Estimates from a network trained on simulations for known or invented materials (not first-principles results):

At the ML-r2SCAN+U level, monoclinic Hg2VF7 (No. 14) shows a stiffness matrix element C66 of 18 GPa. According to ML-r2SCAN+rVV10, monoclinic AgMgAlTe3 (No. 8) has a stiffness matrix element C66 of 8 GPa. According to ML-DFT (r2SCAN), tetragonal LaCoIrGe2 (No. 119) has a stiffness matrix element C66 of 71 GPa. At the ML-DFT (r2SCAN) level, tetragonal BaZrPt2 (No. 123) shows a stiffness matrix element C66 of 41 GPa. At the ML-DFT (r2SCAN) level, tetragonal Zr5IrPd4 (No. 123) shows a stiffness matrix element C66 of 30 GPa. According to ML-r2SCAN+U, tetragonal NiGeTaO6 (No. 102) has a stiffness matrix element C66 of 184 GPa. At the ML-r2SCAN+rVV10 level, monoclinic C4H6CuN8 (No. 14) shows a stiffness matrix element C66 of 7 GPa. According to ML-DFT (r2SCAN), LaNi2Cu2 (I4/mmm) has a stiffness matrix element C66 of 28 GPa. At the ML-DFT (r2SCAN) level, monoclinic Sc3CoSi3 (No. 12) shows a stiffness matrix element C66 of 92 GPa. According to ML-DFT (r2SCAN), tetragonal BaLiSiN (No. 129) has a stiffness matrix element C66 of 37 GPa. At the ML-DFT (r2SCAN) level, tetragonal Y8Nb3Fe6Sn6W3 (No. 129) shows a stiffness matrix element C66 of 66 GPa. According to ML-DFT (r2SCAN), monoclinic AlIn3NiC2 (No. 8) has a stiffness matrix element C66 of 34 GPa.